These calculated values have been blurred a little, so none is exact

## m-hafnium(IV) oxide, copper–indium defect pair (Cu_i–In_Hf)
approximate HSE06 hybrid DFT results
binding energy of the complex ((In_Hf-Cu_i)^+ formed from In_Hf^- + Cu_i^2+, positive means attraction): 0.58 eV